| formula | symmetry | method | average volume per atom [A^3/atom] |
|---|---|---|---|
| Ru2Sr | Fd-3m | ML-r2SCAN meta-GGA | 19 |
| Sr3P2S | P-3m1 | ML-r2SCAN+rVV10 | 27 |